Surrogate-model predictions

Compound, Functional, Remark, Result
I4/mcm Zr2Ni(110) on Cmcm Pd3S(001), ML-estimated r2SCAN+rVV10, -, work per unit area to separate the interface into two free surfaces 4.52 J/m²
Pt (111) on a Ta-terminated TaN (0001) (ε-TaN structure) substrate, ML-estimated r2SCAN+rVV10, "this method has passed no lab check, and failed one on pairs that react", reversible work per unit area to separate the interface into two free surfaces 6.45 J/m²
Os (0001)/TiN (100), ML-estimated r2SCAN+rVV10, -, work per unit area to separate the interface into two free surfaces 2.58 J/m²
Pt3Sn (111) on a Ti-terminated PbTiO3 (100) (tetragonal perovskite structure) substrate, ML-estimated r2SCAN+rVV10, this method failed a lab check: a work of adhesion's change between two substrates, reversible work per unit area to separate the interface into two free surfaces 1.1 J/m²
Au (111)/GaF3 (10-14), ML-estimated r2SCAN+rVV10, this method failed a lab check: work of separation, work per unit area to separate the interface into two free surfaces 0.47 J/m²
rhombohedral CuAlO2 (01-12)/RbTbS2 (0001), ML-estimated r2SCAN+rVV10, -, work per unit area to separate the interface into two free surfaces 0.25 J/m²
P-3m1 Sb2Te(0001) on Pnma TiSi(001), ML-estimated r2SCAN+rVV10, -, work per unit area to separate the interface into two free surfaces 1 J/m²
FeSe2 (101)/YCuO2 (11-20), ML-estimated r2SCAN+rVV10, -, work per unit area to separate the interface into two free surfaces 0.77 J/m²